ML-r2SCAN+U gives Mn2Gd2O7 in P-1 a maximum local magnetic moment of 6.8 μB.
ML-r²SCAN predicts that NbCo4Si2 in P-1 has a maximum local magnetic moment of 1.40 μB.
ML-r²SCAN predicts that BeNiB in Pnma has a maximum local magnetic moment of 0.228 μB.
ML-r²SCAN predicts that Fe2NaCl7 in P-1 has a maximum local magnetic moment of 3.87 μB.
ML-r²SCAN gives Ta3Mn8Al4V9 in Pc a maximum local magnetic moment of 3.03 μB.
ML-r²SCAN gives CuNa3F6 in R-3 a maximum local magnetic moment of 1.27 μB.
ML-r²SCAN predicts that MnRaO3 in R-3m has a maximum local magnetic moment of 2.49 μB.
ML-r2SCAN+rVV10 gives NaFe2(AsO4)(CrO4)2 in P-1 a maximum local magnetic moment of 3.81 μB.
ML-r²SCAN gives La2Cu2As3O in P21/m a maximum local magnetic moment of 0.146 μB.
ML-r²SCAN predicts that Pd4IrCo3 in P-3m1 has a maximum local magnetic moment of 2.27 μB.
ML-r²SCAN gives Al7Co8 in P-3m1 a maximum local magnetic moment of 1.16 μB.
ML-r²SCAN gives AlNi2CuSrAs2 in Pm a maximum local magnetic moment of 0.232 μB.
ML-r²SCAN gives FePdMn6 in R32 a maximum local magnetic moment of 3.85 μB.
ML-r²SCAN predicts that SiNi3 in Pnna has a maximum local magnetic moment of 0.251 μB.
ML-r2SCAN+U predicts that TiNiLu2O6 in P2_1/c has a maximum local magnetic moment of 1.69 μB.
ML-r²SCAN gives Ni2ThB2 in Fddd a maximum local magnetic moment of 0.157 μB.